Estimated by a model fitted to DFT

1. V(110) on a β-gallia-type Ga₂O₃(100) substrate: ML-r2SCAN+rVV10 (remark: this method failed a lab check: a work of adhesion's change between two substrates) work of separation 2.46 J/m^2
2. orthorhombic TiGe₂(001)/orthorhombic BaH₂(100) interface: ML-r2SCAN+rVV10 (remark: this method failed a lab check: work of separation) work of separation 1.46 J/m^2
3. Pm-3m TmIn3(110) on P-6m2 ZrTe(10-11): ML-r2SCAN+rVV10 work of separation 1.86 J/m^2
4. TiN(001) on a PtCoO₂(112̄0) substrate: ML-r2SCAN+rVV10 (remark: this method has passed no lab check, and failed one on pairs that react) work of separation 2.21 J/m^2
5. orthorhombic LaGaO₃(001)/cubic NaCl(110) interface: ML-r2SCAN+rVV10 work of separation 0.75 J/m^2
6. rhombohedral Y₂C(101̄4)/cubic FeRh(111) interface: ML-r2SCAN+rVV10 work of separation 3.14 J/m^2
7. cubic PdCu₃(100)/cubic BN(100) interface: ML-r2SCAN+rVV10 (remark: this method failed a lab check: work of separation) work of separation 2.55 J/m^2
8. tetragonal Cu₂HgSiTe₄(110)/cubic BaF₂(110) interface: ML-r2SCAN+rVV10 work of separation 0.37 J/m^2